Surrogate-model predictions

According to surrogate r²SCAN+rVV10, P4/mbm Nb3Si2(110) on P63/mmc MoS2(0001) (remark: this method failed a lab check: work of separation) has a separation work of 1.2 J m⁻².
According to surrogate r²SCAN+rVV10, Al(111)/NaBr(110) (remark: this method failed a lab check: work of separation) has a separation work of 0.29 J m⁻².
At the surrogate r²SCAN+rVV10 level, BaAgP(0001)/Pr$_2$O$_2$Te(103) shows a separation work of 0.5 J m⁻².
According to surrogate r²SCAN+rVV10, CuCrO$_2$(11$\bar{2}$0)/Al$_5$C$_3$N(0001) has a separation work of 1.67 J m⁻².
According to surrogate r²SCAN+rVV10, ScS(100)/Na$_2$PtO$_2$(011) (remark: this method failed a lab check: work of separation) has a separation work of 0.5 J m⁻².
At the surrogate r²SCAN+rVV10 level, α-MoB-type WB(110) covered by Ce(001) (remark: this method has passed no lab check, and failed one on pairs that react) shows an ideal work of separation (W$_{sep}$) of 3.38 J m⁻².
According to surrogate r²SCAN+rVV10, ZrRu(111)/Th(110) has a separation work of 4.12 J m⁻².
According to surrogate r²SCAN+rVV10, VIr$_3$(111)/NbSe$_2$(0001) has a separation work of 1.81 J m⁻².